Estimates for ideal, clean interfaces

compound & method & remark & interface separation energy [J m-2] \\
\hline
Pnma Sb$_{2}$S$_{3}$ (100) grown on Pm-3m Sr$_{3}$BiN (100) & ML-estimated r²SCAN+rVV10 & - & 1.04 \\
Fm-3m Co$_{2}$MnSi (111) grown on Fm-3m Al (110) & ML-estimated r²SCAN+rVV10 & - & 4.23 \\
P6$_{3}$/mmc Ti$_{2}$AlC (0001) grown on R-3c NdAlO$_{3}$ (0001) & ML-estimated r²SCAN+rVV10 & this method failed a lab check: work of separation & 2.39 \\
P6$_{3}$/mmc Nd (0001) grown on C2/m MgV$_{2}$O$_{6}$ (001) & ML-estimated r²SCAN+rVV10 & this method failed a lab check: work of separation & 2.11 \\